Machine-learning estimates, not calculations

surrogate r2SCAN+rVV10 run on MoP(101̄0) on MgSe₂(110) (remark: this method failed a lab check: work of separation) finished: work of separation = 1.01 J/m2
surrogate r2SCAN+rVV10 run on bcc W(111) on Al(110) finished: work of separation = 4.67 J/m2
surrogate r2SCAN+rVV10 run on I4/mmm Pt2Si(112) on Cmcm ScGe(010) finished: work of separation = 2.78 J/m2
surrogate r2SCAN+rVV10 run on InSe(0001) (P6̄m2) on Ar(111) finished: work of separation = 0.13 J/m2
surrogate r2SCAN+rVV10 run on VNi₃(112) on ScGe(010) finished: work of separation = 3.1 J/m2
surrogate r2SCAN+rVV10 run on Pt(111) coating on MgCO₃(101̄4) (calcite type) (remark: this method failed a lab check: a work of adhesion's change between two substrates) finished: work of separation = 0.57 J/m2
surrogate r2SCAN+rVV10 run on Ga(010) coating on Sn-terminated Zr₂SnC(0001) (211 MAX type) (remark: this method has passed no lab check, and failed one on pairs that react) finished: work of separation = 1.85 J/m2
surrogate r2SCAN+rVV10 run on Pb(111) coating on TaN-terminated TaN(0001) (ε-TaN structure) (remark: this method has passed no lab check, and failed one on pairs that react) finished: work of separation = 1.08 J/m2
surrogate r2SCAN+rVV10 run on Ni₂Ge(001) on ZnTe(110) (remark: this method failed a lab check: work of separation) finished: work of separation = 1.57 J/m2
surrogate r2SCAN+rVV10 run on MgI₂(0001) on PbF₂(111) finished: work of separation = 0.29 J/m2
surrogate r2SCAN+rVV10 run on Hf(0001) coating on MgWO₄(010) (wolframite type) (remark: this method failed a lab check: a work of adhesion's change between two substrates) finished: work of separation = 2.32 J/m2
surrogate r2SCAN+rVV10 run on P63/mmc Zr(10-10) on Fm-3m HoAs(100) finished: work of separation = 2.23 J/m2
surrogate r2SCAN+rVV10 run on NiAl(110) on tetragonal BaTiO₃(110) (remark: this method failed a lab check: work of separation) finished: work of separation = 1.34 J/m2
surrogate r2SCAN+rVV10 run on Ta(110) coating on Si₂N₂O(110) (sinoite type) (remark: this method failed its lab check) finished: work of separation = 2.64 J/m2
surrogate r2SCAN+rVV10 run on Cu₃Au(111) coating on MoO₂(100) (tugarinovite type) (remark: this method has passed no lab check, and failed one on pairs that react) finished: work of separation = 1.65 J/m2
surrogate r2SCAN+rVV10 run on P-6m2 NbN(10-10) on I4/mcm SrS2(001) (remark: this method failed a lab check: work of separation) finished: work of separation = 0.47 J/m2